Machine-learning estimates, not calculations

- rhombohedral KLaO₂(0001) covered by cubic LaMg₃(100): ML-predicted r2SCAN+rVV10 (remark: this method failed a lab check: work of separation) work of separation 0.21 J/m²
- Fm-3m Rh(100) on P6/mmm ThIr5(0001): ML-predicted r2SCAN+rVV10 work of separation 5.31 J/m²
- Pm-3m ScRh3(100) on Fm-3m Na2S(111): ML-predicted r2SCAN+rVV10 (remark: this method failed a lab check: work of separation) work of separation 0.82 J/m²
- orthorhombic LaYO₃(100) covered by cubic RhSi(110): ML-predicted r2SCAN+rVV10 (remark: this method failed a lab check: work of separation) work of separation 1.54 J/m²
- Pm-3n Mo3Ge(100) on Fm-3m Co2FeAl(111): ML-predicted r2SCAN+rVV10 work of separation 4.69 J/m²
- monoclinic Ni₅Ge₃(100) covered by cubic Co(111): ML-predicted r2SCAN+rVV10 work of separation 3.54 J/m²
- hexagonal YB₂(10-11) covered by cubic CoSi₂(111): ML-predicted r2SCAN+rVV10 work of separation 2.61 J/m²
- AgMg(110) deposited on brookite-structured TiO₂(110): ML-predicted r2SCAN+rVV10 (remark: this method failed a lab check: a work of adhesion's change between two substrates) work of separation 1.32 J/m²
- monoclinic TiO(201) covered by cubic Fe(100): ML-predicted r2SCAN+rVV10 work of separation 3.38 J/m²
- Pt₃Sn(111) deposited on SrO(110): ML-predicted r2SCAN+rVV10 (remark: this method failed a lab check: a work of adhesion's change between two substrates) work of separation 1.61 J/m²
- tetragonal AgInTe₂(001) covered by cubic ScPtSb(100): ML-predicted r2SCAN+rVV10 work of separation 1.42 J/m²
- cubic LiTl(100) covered by tetragonal Hf₂Si(001): ML-predicted r2SCAN+rVV10 work of separation 2.55 J/m²
- cubic GdSb(100) covered by tetragonal W₅Si₃(100): ML-predicted r2SCAN+rVV10 work of separation 2.46 J/m²
- Pm-3m Ni3Si(100) on P43212 SiO2(001): ML-predicted r2SCAN+rVV10 (remark: this method failed a lab check: work of separation) work of separation 2.44 J/m²
- P63/mmc Ru(10-10) on R-3m Y2C(0001): ML-predicted r2SCAN+rVV10 work of separation 3.83 J/m²
- cubic Mo(100) covered by orthorhombic PdSi(101): ML-predicted r2SCAN+rVV10 work of separation 4.05 J/m²
- hexagonal YGa₂(10-11) covered by hexagonal Hf(0001): ML-predicted r2SCAN+rVV10 work of separation 3.06 J/m²
- I4/mmm La2O2Te(102) on R-3m RbLuS2(10-11): ML-predicted r2SCAN+rVV10 work of separation 0.6 J/m²
- rhombohedral CaCN₂(01-12) covered by tetragonal TiAl₃(001): ML-predicted r2SCAN+rVV10 (remark: this method failed a lab check: work of separation) work of separation 0.85 J/m²
- cubic InP(111)B covered by hexagonal YSi₂(11-20): ML-predicted r2SCAN+rVV10 (remark: this method failed a lab check: work of separation) work of separation 1.3 J/m²
- hexagonal Sc₂O₂S(0001) covered by rhombohedral PdCoO₂(0001): ML-predicted r2SCAN+rVV10 (remark: this method failed a lab check: work of separation) work of separation 1.95 J/m²
- cubic BaS(100) covered by cubic Pb(100): ML-predicted r2SCAN+rVV10 (remark: this method failed a lab check: work of separation) work of separation 0.44 J/m²
- tetragonal CrO₂(110) covered by cubic Rh(111): ML-predicted r2SCAN+rVV10 work of separation 1.96 J/m²
- orthorhombic PdS₂(001) covered by cubic Au(110): ML-predicted r2SCAN+rVV10 (remark: this method failed a lab check: work of separation) work of separation 0.99 J/m²